Machine-learning estimates, not calculations

ML-HSE06 predicts that a vacant N site and an empty Si lattice site on neighbouring sites in β-Si3N4 has a pair binding energy at total charge +1 of 3.35 eV.

estimated HSE06 predicts that the As_Hf-O_i complex in monoclinic HfO2 has a binding energy for all-neutral constituents of 1.25 eV.

surrogate HSE06 gives P occupying one Si site in the first coordination shell of one Sb atom in place of a host C atom in 4H-SiC a binding energy for E_F pinned at mid-gap of -0.27 eV.

ML-predicted HSE06 predicts that silicon-site vanadium complexed with silicon-site antimony in zincblende SiGe (an ordered alloy) has a pair binding energy for Sb_Si• + vanadium_Si× → (Sb_Si–vanadium_Si)• (> 0 is attractive) of 0.08 eV.

surrogate HSE06 predicts that Sc on the Al site paired with an Al_i interstitial in α-Al2O3 has a binding energy at E_F = mid-gap of 0.5 eV.

ML-predicted HSE06 gives a single Si atom replacing C next to an extra Na atom between lattice sites in diamond a binding energy for all-neutral constituents of -0.18 eV.

ML-estimated HSE06 gives a nearest-neighbor pair of interstitial C and Ti in place of one B atom in cubic BN a binding energy for Ti_B(+1) + C_i(+2) → Ti_B–C_i(+3) of -0.98 eV.

surrogate HSE06 gives the nearest-neighbour configuration of C at a site normally held by O and the Nb_Si substitutional defect in alpha-quartz SiO2 a binding energy associated with C_O(+2) + Nb_Si(+1) + h⁺ → C_O–Nb_Si(+4) of -0.69 eV.

ML-HSE06 predicts that a nearest-neighbor pair of a S_O substitution and Al replacing a Zr atom in monoclinic ZrO2 has a binding energy (positive if they attract) (Al_Zr(-1) + S_O(+4) → Al_Zr–S_O(+3)) of 3.21 eV.

ML-HSE gives a pair made of fluorine substituting for oxygen and interstitial vanadium in B1 magnesium oxide a binding energy (positive if they attract) (F_O(+1) + vanadium_i(+1) → F_O–vanadium_i(+2)) of -0.26 eV.

estimated HSE06 gives an interstitial Cu atom and Be on the Hf sublattice on neighbouring sites in HfZrO4 (Pc) (an ordered alloy) a reaction energy gain for Be_Hf(0) + Cu_i(+2) → Be_Hf–Cu_i(+2) of 1.6 eV.

estimated HSE06 gives one F atom in an interstitial position as a nearest neighbour of Na substituting for Si in Si2N2O (Cmc21) a binding energy of the pair in charge state -1 of 1.83 eV.

estimated HSE06 predicts that one Lu atom in place of a host Ga atom with a single Si atom replacing Ga as its nearest neighbour in monoclinic Ga2O3 has a complex binding energy for total charge +1 of 0.08 eV.

surrogate HSE06 gives a single Ba atom replacing Mo and La substituting for Mo on neighbouring sites in 2H-MoS2 (P63/mmc) a defect-pair binding energy for Ba_Mo(-2) + La_Mo(-1) → Ba_Mo–La_Mo(-3) of -0.25 eV.

ML-HSE06 gives Fe on In's site next to interstitial O in bixbyite In2O3 a pair binding energy at total charge -1 of 0.49 eV.

ML-HSE06 predicts that substitutional niobium on the zinc sublattice beside fluorine substituting for oxygen in crystalline InGaZnO4, with Ga and Zn ordered in rows has a binding energy (positive if they attract) (between neutral defects) of -0.35 eV.

surrogate HSE06 predicts that an As atom occupying a Ge site next to Y at a Ge site in tetragonal GeO2 has a E_B (neutral) of 3.8 eV.

estimated HSE06 predicts that the P_N-Sn_Ga pair in hexagonal GaN has a pair binding energy for a Fermi level at the conduction band's bottom of -0.06 eV.

estimated HSE06 gives the nearest-neighbour configuration of one H atom in an interstitial position and Fe at a site normally held by Al in wurtzite AlN a stabilization energy of the pair in Fe_Al(0) + H_i(+1) → Fe_Al–H_i(+1) of 0.27 eV.

ML-predicted HSE06 gives Re at a W site paired with Ti substituting for W in 2H-WS2 an association energy for Re_W(+1) + Ti_W(-1) → Re_W–Ti_W(0) of 0.54 eV.

ML-HSE06 gives germanium in place of one gallium atom paired with manganese in place of one gallium atom in zinc-blende GaAs a binding energy (Fermi level at the valence band's top) of -0.04 eV.

estimated HSE06 gives the nearest-neighbour pair of the F_i defect and the Be-on-In substitution in zinc-blende InP (F-43m) a binding energy (positive if they attract) (Be_In(-1) + F_i(0) → Be_In–F_i(-1)) of 0.41 eV.

ML-predicted HSE06 predicts that the first-neighbour pair formed by Sc on the Si sublattice and Pd at a site normally held by Si in diamond cubic Si (Fd-3m) has a binding energy of the neutral pair of 1.33 eV.

surrogate HSE06 predicts that a nearest-neighbor pair of a Sn atom occupying a Ca site and Li replacing a Ca atom in fluorite CaF2 has a binding energy, neutral complex from neutral partners of 4.22 eV.